Surrogate-model predictions

surrogate HSE06 hybrid DFT gives the (Lu_Zn + Ta_Zn) complex in O1 Zn1 a pair binding energy (Lu_Zn^{•} + Ta_Zn^{•} ⇌ (Lu_Zn-Ta_Zn)^{••}, > 0 is attractive) of -0.3 eV. estimated HSE06 hybrid DFT predicts that the (Sb_Si + Ti_Si) complex in Si has a pair binding energy (neutral pair from neutral constituents, > 0 is attractive) of 0.18 eV. surrogate HSE06 hybrid DFT gives the (N_C + Li_i) complex in diamond (C) (remark: shallow levels aren't counted) a (1+/0) charge transition level below the CBM of 2.99 eV. ML-HSE06 hybrid DFT predicts that the (Ca_Sn + Si_Sn) complex in rutile SnO2 (space group P4_2/mnm, No. 136) has a pair binding energy (p-type limit, EF = Ev, > 0 is attractive) of 0.85 eV. ML-estimated HSE06 hybrid DFT predicts that the (C_O + P_Ga) complex in β-Ga2O3 has a pair binding energy (neutral pair from neutral constituents, > 0 is attractive) of 2.62 eV. estimated HSE06 hybrid DFT gives the (La_Zr + Sc_Hf) complex in Hf1 O4 Zr1 (space group Pc, No. 7) (ordered alloy) a pair binding energy (neutral pair from neutral constituents, > 0 is attractive) of 0.98 eV. surrogate HSE06 hybrid DFT predicts that the (Ca_Al + Si_O) complex in α-Al2O3 (space group R-3c, No. 167) (remark: shallow levels aren't counted) has a (1−/2−) charge transition level above the VBM of 4.92 eV. estimated HSE06 hybrid DFT predicts that the (Sn_Zr + Te_O) complex in zircon (ZrSiO4) (remark: shallow levels aren't counted) has a (0/2−) charge transition level above the VBM of 4.98 eV. surrogate r2SCAN meta-GGA gives vanadium migration by the interstitial mechanism in CdTe (space group F-43m) (zinc-blende, charge +1) a migration barrier of 0.73 eV. ML-estimated HSE06 hybrid DFT gives Li on Y's site next to N on O's site in cubic Y2O3 (space group Ia-3) (remark: shallow levels aren't counted) a (0/2−) charge transition level above the VBM of 2.76 eV. ML-predicted HSE06 hybrid DFT predicts that the (N_Ge + Na_Si) complex in zincblende SiGe (ordered alloy) has a pair binding energy (neutral pair from neutral constituents, > 0 is attractive) of 2.42 eV. estimated HSE06 hybrid DFT gives Ru migration by the interstitial mechanism in BN (space group F-43m) (zinc-blende, charge +1) a migration barrier of 1.83 eV.